A fitted model's guesses for known or invented materials (not first-principles results):

We ran ML-r²SCAN+rVV10 on Si0.8Sc0.2O1.9 glass (remark: a learned potential made the glass) and found that its modulus of elasticity is 68 GPa. When glassy TeO2-Ga2O3-La2O3 (21.2 mol% Ga2O3 and 15.8 mol% La2O3, balance TeO2) is calculated with ML-r²SCAN+rVV10 (remark: a learned potential made the glass), the modulus of elasticity is 56 GPa. When Sc0.54Al0.34Zr0.12O1.56 glass is calculated with ML-r²SCAN+rVV10 (remark: a learned potential made the glass), the modulus of elasticity is 141 GPa. We ran ML-r²SCAN+rVV10 on silicon strontium oxynitride glass (Sr/(Si+Sr) = 0.08, N/(N+O) = 0.27) (remark: a learned potential made the glass) and found that its modulus of elasticity is 101 GPa. We ran ML-r²SCAN+rVV10 on amorphous In59Zn20Sn16Hf5 oxide (remark: a learned potential made the glass) and found that its modulus of elasticity is 111 GPa. When In0.64P0.21Ca0.15O1.64 glass is calculated with ML-r²SCAN+rVV10 (remark: a learned potential made the glass), the modulus of elasticity is 85 GPa. When amorphous As54In26Zn20 oxide is calculated with ML-r²SCAN+rVV10 (remark: a learned potential made the glass), the modulus of elasticity is 72 GPa. When amorphous Zr58Pb42 oxide is calculated with ML-r²SCAN+rVV10 (remark: a learned potential made the glass), the modulus of elasticity is 64 GPa. We ran ML-r²SCAN+rVV10 on amorphous Ge27Te55Se18 (remark: a learned potential made the glass) and found that its modulus of elasticity is 19 GPa. When Te0.42Ge0.35Se0.23 glass is calculated with ML-r²SCAN+rVV10 (remark: a learned potential made the glass), the modulus of elasticity is 21 GPa. We ran ML-r²SCAN+rVV10 on Al0.77Ta0.13Zr0.05Sc0.05O1.66 glass (remark: a learned potential made the glass) and found that its modulus of elasticity is 149 GPa. When silicon gallium oxynitride glass (Ga/(Si+Ga) = 0.26, N/(N+O) = 0.44) is calculated with ML-r²SCAN+rVV10 (remark: a learned potential made the glass), the modulus of elasticity is 139 GPa.